Machine-learning estimates (not simulated directly)

| Crystal | Functional | Remark | Modulus of elasticity [GPa] |
|---|---|---|---|
| amorphous Zr46Nb44La5Al5 oxide | ML-r²SCAN+rVV10 | a learned potential made the glass | 104 |
| amorphous Zr84Pt16 oxide | ML-r²SCAN+rVV10 | a learned potential made the glass | 130 |
| amorphous P7Se93 | ML-r²SCAN+rVV10 | a learned potential made the glass | 11.9 |
| non-crystalline Te-Sb-S-Ge (19 at.% Sb, 18 at.% S and 12 at.% Ge, balance Te) | ML-r²SCAN+rVV10 | a learned potential made the glass | 20.0 |
| non-crystalline YHfZrAlON (31.2 at.% Y, 4.8 at.% Hf, 3.9 at.% Zr, 3.5 at.% Al, 31.2 at.% O and 25.5 at.% N) | ML-r²SCAN+rVV10 | a learned potential made the glass | 116 |
| amorphous Zn76N24 at 2.592 g/cm³ | ML-r²SCAN+rVV10 | a learned potential made the glass | 123 |
| non-crystalline Se-Sb-Te (42 at.% Sb and 10 at.% Te, balance Se) | ML-r²SCAN+rVV10 | a learned potential made the glass | 19.6 |
| a-Fe-W-Zr (32 at.% W and 32 at.% Zr, balance Fe) | ML-r2SCAN | a learned potential made the glass; the modulus is about 15% above a fully relaxed glass's | 115 |
| non-crystalline Se-Ge-Sn (23 at.% Ge and 19 at.% Sn, balance Se) | ML-r²SCAN+rVV10 | a learned potential made the glass | 22.5 |
| non-crystalline boron silicon sodium oxide (B<sub>0.74</sub>Si<sub>0.15</sub>Na<sub>0.11</sub>O<sub>1.465</sub>) | ML-r²SCAN+rVV10 | a learned potential made the glass | 35.0 |
| amorphous W52B41Ta7 | ML-r2SCAN | a learned potential made the glass; the modulus is about 15% above a fully relaxed glass's | 305 |
| amorphous Al54Te24Fe22 oxide | ML-r²SCAN+rVV10 | a learned potential made the glass | 100 |
| non-crystalline Ge-Te (41 at.% Te, balance Ge) | ML-r²SCAN+rVV10 | a learned potential made the glass | 37.3 |
| non-crystalline tantalum strontium germanium oxide (Ta<sub>0.47</sub>Sr<sub>0.34</sub>Ge<sub>0.19</sub>O<sub>1.895</sub>) | ML-r²SCAN+rVV10 | a learned potential made the glass | 71 |
| non-crystalline Se-Ga-Sb-Te (25 at.% Ga, 12 at.% Sb and 12 at.% Te, balance Se) | ML-r²SCAN+rVV10 | a learned potential made the glass | 26.2 |
| amorphous In54Si46 oxide | ML-r²SCAN+rVV10 | a learned potential made the glass | 86 |
| amorphous Al58B42 oxide | ML-r²SCAN+rVV10 | a learned potential made the glass | 104 |
| non-crystalline Si<sub>0.868</sub>C<sub>0.132</sub>:H (24 at.% H, 2.137 g/cm3) | ML-r²SCAN+rVV10 | a learned potential made the glass | 93 |
| non-crystalline silicon boron strontium oxide (Si<sub>0.37</sub>B<sub>0.32</sub>Sr<sub>0.31</sub>O<sub>1.53</sub>) | ML-r²SCAN+rVV10 | a learned potential made the glass | 53 |
| non-crystalline S-Si-Sn (33 at.% Si and 3 at.% Sn, balance S) | ML-r²SCAN+rVV10 | a learned potential made the glass | 13.9 |
| non-crystalline Te-As-Ga (21 at.% As and 18 at.% Ga, balance Te) | ML-r²SCAN+rVV10 | a learned potential made the glass | 22.4 |
| a-Zr-C (5 at.% C, balance Zr, 2.411 g/cm3) | ML-r²SCAN+rVV10 | a learned potential made the glass | 77 |
| amorphous W51Si27Al22 oxide | ML-r²SCAN+rVV10 | a learned potential made the glass | 44.1 |
| amorphous Si83Sr10Y7 oxide | ML-r²SCAN+rVV10 | a learned potential made the glass | 66 |
| amorphous Zr52B37Si11 | ML-r2SCAN | a learned potential made the glass; the modulus is about 15% above a fully relaxed glass's | 156 |
| a-Fe-Co-Nb (12 at.% Co and 10 at.% Nb, balance Fe) | ML-r2SCAN | a learned potential made the glass; the modulus is about 15% above a fully relaxed glass's | 148 |
| non-crystalline zinc hafnium gallium oxide (Zn<sub>0.75</sub>Hf<sub>0.16</sub>Ga<sub>0.09</sub>O<sub>1.205</sub>) | ML-r²SCAN+rVV10 | a learned potential made the glass | 99 |
| a-Co-Nb-C-Hf (15 at.% Nb, 13 at.% C and 12 at.% Hf, balance Co) | ML-r2SCAN | a learned potential made the glass; the modulus is about 15% above a fully relaxed glass's | 156 |
| amorphous As16Ge9Se75 | ML-r²SCAN+rVV10 | a learned potential made the glass | 13.2 |
| non-crystalline hafnium lanthanum aluminum oxide (Hf<sub>0.56</sub>La<sub>0.29</sub>Al<sub>0.15</sub>O<sub>1.78</sub>) | ML-r²SCAN+rVV10 | a learned potential made the glass | 119 |
| non-crystalline Si<sub>0.806</sub>N<sub>0.194</sub>:H (38 at.% H, 2.014 g/cm3) | ML-r²SCAN+rVV10 | a learned potential made the glass | 69 |
| non-crystalline HfZrON (23.7 at.% Hf, 11.2 at.% Zr, 56 at.% O and 9.1 at.% N) | ML-r²SCAN+rVV10 | a learned potential made the glass | 152 |